# Learned estimates of DFT results for materials that may not exist

Formula	Space group	Theory	Remark	Result
BaAs2O6	No. 20	ML-DFT-r2SCAN	-	electronic part of the relative permittivity (εel) 3.2
orthorhombic CsS (011)/wurtzite-derived Mg2PN3 (100)	-	ML-r2SCAN+rVV10	this method failed a lab check	work per unit area to separate the interface into two free surfaces 0.4 J m-2
BiSnF5	No. 14	ML-r2SCAN+rVV10	-	shear modulus G 17 GPa
amorphous C61B39 at 3.028 g/cm³	-	ML-r2SCAN+rVV10	a learned potential made the glass	formation energy E_f 0.5 eV/atom
TaAlV(130) surface	No. 43	ML-DFT-r2SCAN	-	work function φ 4.3 eV
Nb0.9Al0.1O2.4–1L-WS2 interface	-	ML-r2SCAN with hybrid band edges	a learned potential made the glass; this method failed a lab check	conduction band offset Ec(insulator) − Ec(semiconductor) 0.0 eV
amorphous Mo21S57Te22	-	ML-r2SCAN with HSE06's shift	a learned potential made the glass; this method failed a lab check	estimated Tauc gap 1.3 eV
YZn11Ga	No. 12	ML-DFT-r2SCAN	-	shear modulus G 57 GPa